crystal & symmetry & system & theory & remark & ionisation energy [eV] \\
\hline
Na2CuP & Cmcm, #63 & (110) facet & ML-r²SCAN & - & 2.57 \\
Cs3V3TePb2O14 & P-31c, #163 & (0001) facet & ML-r²SCAN & - & 5.02 \\
Na2Sr3Nb2Re2O13 & Cmcm, #63 & (010) facet & ML-r²SCAN & - & 2.00 \\
Ca2LuCuO4 & P4/mmm, #123 & (110) facet & ML-r²SCAN & - & 4.34 \\
wurtzite-kesterite silver zinc tin sulfide & - & (010) facet & ML-r²SCAN & - & 6.06 \\
Al8SbP7 & F-43m & (111) surface & ML-r²SCAN & - & 5.40 \\
Fr3NaPt2BiSb3 & P21/m, #11 & (001) facet & ML-r2SCAN+rVV10 & - & 2.38 \\
Ba2PuO3N & Immm & (105) surface & ML-r²SCAN & - & 2.62 \\
C10H11N3O3 & Cc, #9 & (100) facet & ML-r2SCAN+U+rVV10 & - & 5.23 \\
C13H20Br2N4Ni & P-1, #2 & (10-1) facet & ML-r²SCAN & - & 5.00 \\
BaSmCuS3 & Cmcm, #63 & (010) facet & ML-r²SCAN & 4f levels left out & 2.57 \\
BeGeTe & Pnma, #62 & (100) facet & ML-r2SCAN+rVV10 & - & 4.63 \\
CaGeO3 & Pnma & (011) surface & ML-r2SCAN+rVV10 & - & 6.36 \\
NaClO4 (sodium perchlorate) & Pnma, #62 & (011) facet & ML-r²SCAN & - & 7.88 \\
Hg2Cd2ZnTe5 & C2, #5 & (100) facet & ML-r2SCAN+rVV10 & - & 5.32 \\
HgCdTe2 & Pnma, #62 & (100) facet & ML-r2SCAN+rVV10 & - & 5.29 \\
AgZn2GaSe4 & I-42m, #121 & (102) facet & ML-r²SCAN & - & 5.81 \\
Na4RuO4 & P-1 & (011) surface & ML-r²SCAN & - & 2.36 \\
NaCaBr3 & Pnma, #62 & (121) facet & ML-r²SCAN & - & 6.99 \\
Na6PbBr8 & Fm-3m, #225 & (111) facet & ML-r2SCAN+rVV10 & - & 6.01 \\
InMgF5 & C2/c & (100) surface & ML-r²SCAN & - & 9.51 \\
Ag4Ti3O8 & C2 & (001) surface & ML-r2SCAN+U+rVV10 & - & 5.48 \\
Rb2Hg3Te4 & Ibam, #72 & (010) facet & ML-r2SCAN+rVV10 & - & 4.85 \\
SrCoO3 (strontium cobaltite) & C2221, #20 & (010) facet & ML-r2SCAN+U+rVV10 & - & 4.65 \\
Na2V4O11 & P-1, #2 & (100) facet & ML-r2SCAN+U+rVV10 & - & 7.46 \\
LiFe3O4 & P-1, #2 & (113) facet & ML-r2SCAN+U+rVV10 & - & 4.24 \\
Sr3MgO4 & Cmmm & (201) surface & ML-r²SCAN & - & 3.71 \\
Y2CdS4 & I-4m2, #119 & (001) facet & ML-r2SCAN+rVV10 & - & 6.18 \\
C24H12Cl4O8S8 & C2/m, #12 & (31-3) facet & ML-r2SCAN+rVV10 & - & 5.23 \\
SrGa2Te4 & I422, #97 & (100) facet & ML-r2SCAN+rVV10 & - & 5.67 \\
ZnTeO4 & P2/c & (010) surface & ML-r2SCAN+U & - & 7.97 \\
Mg3Be2Al5Sb5S5 & P-1 & (1-10) surface & ML-r²SCAN & - & 5.14 \\